Q: What does ML-r2SCAN and HSE06 give for Sr3In2(NbO4)4 (P21/c)?
A: The electronic polarisability is 41 Å³ per formula unit.

Q: What does ML-r2SCAN give for C$_{2}$GeHf$_{2}$Nb$_{4}$S$_{4}$ (Cm)?
A: The transverse sound speed is 3.1 km/s.

Q: What does ML-r2SCAN give for Sc₂MgHfP₄ (#10)?
A: The reflectance (633 nm) is 44 %.

Q: What does ML-r2SCAN give for Al$_{3}$La$_{6}$Te$_{14}$ (P3)?
A: The bulk over shear modulus is 2.1.

Task: estimate the ML-r2SCAN result for Na$_{2}$O$_{6}$Sc$_{2}$Ti (C2/m).
Answer: cohesive energy 6.1 eV/atom

Task: estimate the ML-r2SCAN result for Zr2Sn3Si (Pmma).
Answer: lowest plasma frequency 1.9 eV

Task: estimate the ML-r2SCAN result for orthorhombic HfTaSn$_2$Al (Amm2, orthorhombic).
Answer: hydrostatic bulk modulus 121 GPa

Task: estimate the ML-r2SCAN result for GeNi$_{2}$Ta (P4/mmm).
Answer: interband ε2 (1.5 eV) 23

Task: estimate the ML-r2SCAN result for As$_{5}$P$_{2}$Sn$_{4}$V$_{3}$ (I4/mmm).
Answer: permittivity at 633 nm (ε1) 3

Task: estimate the ML-r2SCAN+U and HSE06 result for LiLaCu2O4 (I4/mmm).
Answer: strongest infrared line's intensity 1855 km/mol

Task: estimate the ML-r2SCAN result for Al$_{3}$Ca$_{2}$Cu$_{6}$Fe$_{18}$Pb$_{2}$ (Pmmm).
Answer: interband ε2 (0.5 eV) 82

Q: What does ML-HSE06 give for Al$_{4}$O$_{20}$Ru$_{3}$SnY$_{4}$ (P2$_{1}$2$_{1}$2$_{1}$)?
A: The reflectance below the gap is 0.13.